YAlN2 (P4/nmm, tetragonal)
functional: ML-HSE06 with spin-orbit coupling where it matters, averaged at 300 K, over all directions
average effective mass of holes with the HSE06 hybrid functional: 0.68 m_e

ZnZrF6·4H2O (P21/c, monoclinic)
functional: ML-r2SCAN+rVV10
effective hole mass: 10.5 m_e

RbAg3Te2 (C2/m, monoclinic)
functional: ML-r2SCAN+rVV10
effective hole mass: 0.53 m_e

Zn3Cr3Fe3SiO14 (C222, orthorhombic)
functional: ML-r2SCAN+rVV10
effective hole mass: 6.6 m_e